Estimates for ideal, clean interfaces

compound; method; remark; separation work [J/m2]
Pmn21 AgCu2PS4(110) on a Pnnm FeAs2(010) substrate; ML-estimated r2SCAN+rVV10; -; 0.63
P-43m Cu3VS4(110) on Fm-3m Li2Se(110); ML-estimated r2SCAN+rVV10; -; 0.82
Cmcm LaRh(010) on Fm-3m ZrN(100); ML-estimated r2SCAN+rVV10; -; 1.6
I4/mcm Ta2B(001) on P4/mmm BaNb4O6(100); ML-estimated r2SCAN+rVV10; -; 4.34
P63/mmc Cd(10-10) on a Pm-3m Ti3AlN(100) substrate; ML-estimated r2SCAN+rVV10; -; 2.13
C2/m Hf2Te(100) on Fm-3m Li2Se(111); ML-estimated r2SCAN+rVV10; this method failed a lab check: work of separation; 0.59
Pnma SrRuO3(010) on a Pm-3m LaMg(100) substrate; ML-estimated r2SCAN+rVV10; -; 5.74
P3121 IrGe4(0001) on an I-42d CuAlTe2(103) substrate; ML-estimated r2SCAN+rVV10; this method failed a lab check: work of separation; 1.3